Estimated by a model fitted to DFT

Calculations on the N interstitial paired with the Ge-on-In substitution at nearest-neighbour distance in cubic InP (F-43m) with surrogate HSE06 yield a pair binding energy at total charge +2 of -0.08 eV. Calculations on an O interstitial beside Ag at a Hf site in baddeleyite-type HfO2 with ML-predicted HSE06 yield a binding energy of the 0 complex of 1.4 eV. Calculations on K at a site normally held by Al and the N_O substitutional defect on neighbouring sites in α-Al2O3 with estimated HSE06 yield an association energy for K_Al(0) + N_O(+1) → K_Al–N_O(+1) of 3.77 eV. With ML-HSE06, we obtain for Be on W's site next to Ge on W's site in bulk 2H-WS2 a binding energy of the pair in charge state -3 of -0.57 eV. With ML-HSE06, we obtain for the Mo_In-Co_i complex in In0.5Ga0.5As, with In and Ga in alternate (001) planes (the real alloy is mostly random) a pair binding energy at total charge +2 of -0.15 eV. With estimated HSE06, we obtain for the C_O substitutional defect with Ag at a site normally held by Zn as its nearest neighbour in wurtzite ZnO a fixed-charge binding energy for Ag_Zn(0) + C_O(0) → Ag_Zn–C_O(0) of 1.11 eV. Calculations on a complex of In occupying one Ga site and W on the Ga sublattice at nearest-neighbour separation in wurtzite GaN with ML-HSE06 yield a complex binding energy, In_Ga(0) + W_Ga(+2) → In_Ga–W_Ga(+2) of 0.05 eV. Calculations on Ti replacing an Al atom beside Cl in place of one N atom in wurtzite AlN with ML-HSE06 yield a charge-conserving binding energy for Cl_N(0) + Ti_Al(-1) → Cl_N–Ti_Al(-1) of 1.07 eV.